Wherever a method is named below, the value is a machine-learned estimate of what it would give, not a calculation or measurement. Some random noise has been added.

The relaxed film-substrate work of separation that ML-estimated r2SCAN assigns to the W(110)/ζ-Fe2N-type V2C(111) boundary decorated with B at 9.0 atoms per nm² (remark: not checked against measurements) is about 4.9 J/m².
Estimated relaxed work of adhesion for the Tl(0001)/V-ended VB2(0001) (aluminium diboride structure) interface after the addition of 8.6 F atoms per square nanometre (remark: this method has passed no lab check, and failed one on pairs that react) (ML-estimated r2SCAN+rVV10): 0.9 J/m².
Evaluating the work of separation (relaxed, with the impurity staying on whichever surface gives the lower energy) for Ag(111) bonded to WSi2(001) (molybdenum disilicide structure) with 1.1e15 atoms/cm² of Cr in between (remark: not checked against measurements) with ML-estimated r2SCAN gives 2.33 J/m2.
At the ML-estimated r2SCAN+rVV10 level, the film-substrate work of separation (including relaxation, with the impurity remaining on the surface where it is more stable) for the interface between Nb(110) and Ti-ended Ti2AlN(0001) (211 MAX structure) containing C at a coverage of 1/3 ML (remark: this method has passed no lab check, and failed one on pairs that react) is 5.6 J/m².
In the case of the Os(0001)-on-MnP-type NiGe(111) interface carrying F impurities at 1.2e15 cm⁻² (remark: this method has passed no lab check, and failed one on pairs that react), the relaxed adhesion energy (work per area to split the interface, minimized over which surface keeps the impurity) from ML-estimated r2SCAN+rVV10 is about 1.4 J/m².
Based on ML-estimated r2SCAN, the interfacial work of separation for an interface holding Zr at a dose of 9.0e14 cm^-2 between Pt(111) and B-ended aluminium diboride-type TiB2(0001) (remark: not checked against measurements) is estimated at about 3.89 J/m2.
The ML-estimated r2SCAN number for the relaxed work of separation (cost per unit area of detaching the film, with the impurity on the more favourable face) of the W(110)/rock salt-type TiC(001) junction incorporating C at an areal density of 7.1 nm^-2 (remark: not checked against measurements) is about 3.2 J/m².
The ML-estimated r2SCAN prediction for the impurity-modified work of separation of a film of Rh(001) on δ-MoN-type MoN(10-11) with 12.8 O atoms per square nanometre at the interface (remark: not checked against measurements) is 2.2 J/m².
The entry for B-ended ZrB2(0001) (aluminium diboride structure) covered first with a sheet density of 5.8e14 F atoms per cm² and then with NiAl(110) (remark: not checked against measurements) records the ML-estimated r2SCAN impurity-modified work of separation as about 1.64 J/m².
The ML-estimated r2SCAN data give the work of adhesion (energy per area to part the interface into relaxed surfaces, leaving the impurity where the energy is lower) for Al(111) in contact with rock salt-type HfC(110) across an interface containing S at a dose of 6.0e14 cm^-2 (remark: not checked against measurements) as 1.83 J/m².
Turning to Ru(0001)/B-type pentoxide-type Nb2O5(111) with S at 11.9 atoms per nm² between film and substrate (remark: this method failed a lab check: a work of adhesion's change between two substrates), the ML-estimated r2SCAN+rVV10 work of separation amounts to 0.4 J/m2.
